crystal & space group & case & functional & remark & result \\
\hline
CaO2 & P4_2/mnm, #136 & - & ML-DFT (r2SCAN) & - & mean electron effective mass 1.40 electron masses \\
a-Se-Ge-S (24 at.% Ge and 18 at.% S, balance Se) & - & - & ML-DFT (r2SCAN) & a learned potential made the glass & static dielectric constant 7.01 \\
Al0.5625Ga0.4375As/Hg0.0625Zn0.9375Se0.9375Te0.0625 on AlAs0.8125Sb0.1875(001) & - & - & ML-HSE06 + spin-orbit coupling & this method failed a lab check & electron barrier from the first layer into the second -0.44 eV \\
amorphous B74Ti9Si9Al8 oxide & - & - & ML-r2SCAN with HSE06's shift & a learned potential made the glass; this method failed a lab check & predicted Tauc gap 4.97 eV \\
Ni2B deposited on 3C-SiC (001) & - & - & ML-r2SCAN with HSE06 band edges & this method failed a lab check & electron barrier 0.64 eV \\
ordered Mg3Si0.5Ge0.5O5 & R-3m, #166 & - & ML-DFT (r2SCAN) & - & formation energy -2.78 eV per atom \\
ScP2 & P6/mmm & neutral Sc vacancy, Sc-rich & ML-DFT (r2SCAN) & - & formation energy 4.27 eV \\
a-Te-Sb-S (27 at.% Sb and 20 at.% S, balance Te) & - & - & ML-r2SCAN+D3 & a learned potential made the glass & formation energy -0.02 eV/atom \\
NaAlSiO4 & Pna21 & - & ML-DFT (r2SCAN) & - & bulk modulus 56 GPa \\
Ta2AlC deposited on Ge (110) & - & - & ML-DFT (r2SCAN) & - & interface energy 0.66 J/m² \\
As (0001)–TiS3 monolayer interface & - & - & ML-r2SCAN+rVV10 with HSE06 band edges & this method failed a lab check & electron barrier 0.28 eV \\
a-IGTO (Sn:In:Ga = 62:28:10) & - & - & ML-DFT (r2SCAN) & a learned potential made the glass & static dielectric constant 14.8 \\
Zr-Al metallic glass (23 at.% Al, balance Zr) & - & - & ML-DFT (r2SCAN) & a learned potential made the glass; the modulus is about 15% above a fully relaxed glass's & Young's modulus 86 GPa \\
Ta-Ti-Ni metallic glass (38 at.% Ti and 22 at.% Ni, balance Ta) & - & - & ML-DFT (r2SCAN) & a learned potential made the glass & density 10.66 g/cm³ \\
In0.5625Ga0.4375As/In0.1875Ga0.8125As on InP(001) & - & - & ML-HSE06 + spin-orbit coupling & this method failed a lab check & hole barrier from the first layer into the second -0.10 eV \\
amorphous Mo59Pb41 oxide & - & - & ML-r2SCAN+rVV10 & a learned potential made the glass & density 6.34 g/cm³ \\
amorphous Si73W21Zr6 oxynitride with 44% N & - & - & ML-DFT (r2SCAN) & a learned potential made the glass & static dielectric constant 8.5 \\
Pt3Ga5Sc & C2/c, #15 & - & ML-DFT (r2SCAN) & - & predicted band gap 0.00 eV \\
NaAuSe(0 0 1) & C2/m, #12 & - & ML-DFT (r2SCAN) & - & ionization potential 4.62 eV \\
PdSeO4 & C2/c, #15 & F substitutional on O & ML-DD-RSH-CAM & further charges may be stable & transition level above valence band (+1/0) 1.22 eV \\
AlSb0.0625P0.9375/Ga0.6875In0.3125P heterojunction, strained to GaAs (110) & - & - & ML-HSE06 + spin-orbit coupling & this method failed a lab check & hole barrier from the first layer into the second -0.22 eV \\
AgInO2 & R-3m & Cl on O's site & ML-r2SCAN with HSE06 band edges & further charges may be stable & transition level above valence band (+1/0) 1.52 eV \\
NiAl (110) coating on TiO2 (001) (brookite type) & - & - & ML-r2SCAN+rVV10 with HSE06 band edges & - & electron barrier 0.42 eV \\
LiZn (100) [Fd-3m] on top of SrTiN2 (001) [P4/nmm] & - & - & ML-r2SCAN+rVV10 & this method failed a lab check & work of separation 1.08 J/m² \\
Zn (10-10)–Sb2Te3 monolayer interface & - & - & ML-r2SCAN+rVV10 & - & unrelaxed work of separation 0.45 J/m² \\
a-HfSiZrAlON (18.3 at.% Hf, 7.7 at.% Si, 7 at.% Zr, 3.7 at.% Al, 46.9 at.% O and 16.5 at.% N) & - & - & ML-DFT (r2SCAN) & a learned potential made the glass & static dielectric constant 17.6 \\
CaCO3 (10-14) [R-3c]/BaZnF4 (110) [Cmc2_1] interface, coincidence cell 2 & - & - & ML-r2SCAN+rVV10 with HSE06 band edges & - & valence offset (film less substrate) 1.43 eV \\
ordered Ba0.75Ca0.25Al2O4(0001) & P-31m, #162 & - & ML-DFT (r2SCAN) & - & surface energy 1.19 J/m² \\
Sr7V4O17 & R-3m, #166 & - & ML-DFT (r2SCAN) & - & electronic permittivity by r2SCAN 3.47 \\
Ti (0001) [P6_3/mmc]/GaSb (111)B [F-43m], coincidence cell 2 & - & - & ML-r2SCAN+rVV10 with HSE06 band edges & this method failed a lab check & electron barrier 0.63 eV \\
Sb (0001) [R-3m]/SnO2 (110) [P4_2/mnm], coincidence cell 2 & - & - & ML-r2SCAN+rVV10 with HSE06 band edges & this method failed a lab check & electron barrier -0.39 eV \\
Co2Pd3RhO10 & Cm, #8 & - & ML-DFT-PBEsol & - & resistivity at 300 K 70 μΩ cm \\